A fitted model's guesses for real and hypothetical materials:

When PbHf0.5Ge0.5O3/La0.5Y0.5ScO3 on BaSn0.75Ge0.25O3(001) is calculated with an ML model of a dielectric-dependent hybrid+SOC (remark: this method failed a lab check), the valence band step from La<sub>0.5</sub>Y<sub>0.5</sub>ScO<sub>3</sub> to PbHf<sub>0.5</sub>Ge<sub>0.5</sub>O<sub>3</sub> is 0.70 eV.

We ran ML-DFT (r2SCAN) on a single Y ↔ Sn site swap in Sn<sub>4</sub>Ga<sub>9</sub>V<sub>3</sub>Y<sub>16</sub> (Cc) (charge: 0) and found that its ΔE for site exchange of a nearby atom pair is 2.24 eV.

When GeYAuS<sub>3</sub> (P6<sub>3</sub>/mmc) is calculated with ML-DFT (r2SCAN), the bulk modulus K is 54 GPa.

When SnNi<sub>5</sub>B (P4/mmm) is calculated with ML-DFT (r2SCAN), the G is 76 GPa.

When Ru<sub>2</sub>P<sub>2</sub>S (P-3m1) is calculated with ML-r2SCAN+rVV10, the G is 76 GPa.

When the Si(111)/CuAl<sub>2</sub> interface, with Zr segregation is calculated with ML-r2SCAN with HSE06 band edges (remark: this method failed a lab check), the Schottky barrier Φ<sub>n</sub> is 0.42 eV.

When La<sub>2</sub>SrSi<sub>6</sub> (P6/mmm) is calculated with ML-DFT (r2SCAN), the bulk modulus K is 73 GPa.

When the 4H-SiC(0001)/CuS<sub>2</sub> interface is calculated with ML-r2SCAN with HSE06 band edges (remark: this method failed a lab check), the Schottky barrier Φ<sub>n</sub> is 0.74 eV.

We ran ML-DFT (r2SCAN) on a-Te<sub>56</sub>Ge<sub>30</sub>Ta<sub>8</sub>Sn<sub>6</sub> (remark: a learned potential made the glass) and found that its static relative permittivity ε<sub>r</sub> is 31.0.

We ran ML-r2SCAN+rVV10 with HSE06 band edges on a film of Pm-3m TbHg(110) on Pnnm RuSb<sub>2</sub>(101) (remark: this method failed a lab check; 4f levels left out) and found that its Schottky barrier Φ<sub>n</sub> is 0.29 eV.

When the interface of Zn<sub>0.625</sub>Cd<sub>0.375</sub>S<sub>0.9375</sub>Te<sub>0.0625</sub> with Ge, strained to InP (110) is calculated with ML-HSE06+SOC (remark: this method failed a lab check), the conduction band step from Zn<sub>0.625</sub>Cd<sub>0.375</sub>S<sub>0.9375</sub>Te<sub>0.0625</sub> to Ge is -0.17 eV.

We ran ML-r2SCAN+rVV10 on a CoAl(110) coating on TaN-terminated tungsten carbide-type TaN(10−11) (remark: this method failed a lab check) and found that its interface separation energy is 3.31 J/m².